Calculated results with some random noise added

Compound, Symmetry, Case, Method, Remark, Result
β-Ga2O3, -, C occupying one O site and Ca substituting for Ga side by side, approximate HSE06, the host may rearrange around C_O–Ca_Ga(+3); C_O–Ca_Ga(+3) may not be converged; the host may rearrange around C_O–Ca_Ga(+1), transition level above valence band (+3/+1) 2.17 eV
monoclinic ZrO2, P21/c, complex of yttrium on the zirconium site and an oxygen vacancy, approximate HSE06, -, ε(+1/0) − E_V 3.63 eV
α-quartz SiO2, P3221, substitutional sulfur on the oxygen sublattice, approximate HSE06, at or just beyond a band edge in HSE06, E(0/-1) − E_VBM 8.27 eV
"Hf0.5Zr0.5O2 in hafnia's polar orthorhombic form, with Hf and Zr in alternate (001) planes", -, C_O-Mg_Hf pair, approximate HSE06, -, position of the +2/-1 level above the VBM 3.62 eV
α-Al2O3, R-3c, nearest-neighbor pair of F on the O site and C replacing an O atom, approximate HSE06, C_O–F_O(+5) may not be converged; C_O–F_O(+4) may not be converged; the host may rearrange around C_O–F_O(+5), ε(+5/+4) referenced to the valence band edge 1.36 eV
h-BN, P63/mmc, O on N's site next to Si on B's site, approximate HSE06, -, position of the +1/0 level above the VBM 2.6 eV
monoclinic HfO2, -, 1NN complex of W at a site normally held by Hf with a single O interstitial, approximate HSE06, W_Hf–O_i(+2) is lower with its parts further apart, transition level above valence band (+3/+2) 0.23 eV
silicon, -, Cu_i defect with In on the Si sublattice as its nearest neighbour, approximate HSE06, at or just beyond a band edge in HSE06, transition level above valence band (+1/0) 0.24 eV